# Properties predicted by machine learning for materials that may not exist

ML-r2SCAN+SOC run on cubic In4SiSe4 [Pa-3, No. 205] finished: spin splitting ΔCB = 0.0 meV
ML-r2SCAN run on monoclinic Ra2LaTaO6 [C2/m, No. 12] finished: Debye temperature = 307 K
ML-r2SCAN run on trigonal CaAl2Ge2O8 [P-3, No. 147] finished: optical refractive index = 1.638
ML-r2SCAN+U shifted to the HSE06 gap run on Li2MnHfO4 [Cmcm] finished: n (E ∥ c, λ = 589 nm) = 1.92
ML-r2SCAN+rVV10 run on MoP2(010) [Cmc2_1] with a Co2FeAl(100) [Fm-3m] overlayer finished: minimum distance across the interface d_min = 2.13 Å
ML-r2SCAN run on Mg4PtO6 [R-3c], at 300 K finished: median mean free path of heat-carrying phonons = 17.3 nm
ML-r2SCAN run on tetragonal La2CuGe [P4/mmm, No. 123] finished: reflectivity for light of wavelength 650 nm = 52.8 %
ML-r2SCAN+rVV10 shifted to the HSE06 gap run on orthorhombic Sc2Te2Se [Pbcn, No. 60] finished: predicted absorption onset relative to the band gap = 0.481 eV
ML-r2SCAN run on Hf5BN4 [Cmmm] finished: DOS at the Fermi level (SOC included) = 0.256 per eV per atom
ML-r2SCAN0 run on triclinic RbF [P-1, No. 2] finished: predicted lowest direct bandgap = 8.79 eV
ML-r2SCAN run on Fe3Al2Si4 [Cmcm] finished: vibrational contribution to the free energy at 1000 K = -230 meV per atom
ML-r2SCAN run on tetragonal Yb2CaSi2 [P4/mbm, No. 127] finished: largest intraband plasma frequency = 2.07 eV
ML-r2SCAN run on monoclinic YSc3O [P2_1/c, No. 14] finished: transverse wave speed cT = 3.32 km s⁻¹
ML-r2SCAN+rVV10 run on monoclinic La2YScTe4 [P2/m, No. 10] finished: total solar absorptance of an opaque surface = 50.5 %
ML-r2SCAN+U run on hexagonal Ba6FeBTe2O15 [P6_3/mmc, No. 194] finished: maximum spin moment within an atomic sphere = 3.97 Bohr magnetons
ML-HSE06 run on orthorhombic BeGa2O4 [Imma, No. 74], iron on the beryllium site (Fe_Be) (remark: further charges may be stable) finished: donor level (+/0) below Ec = 1.56 eV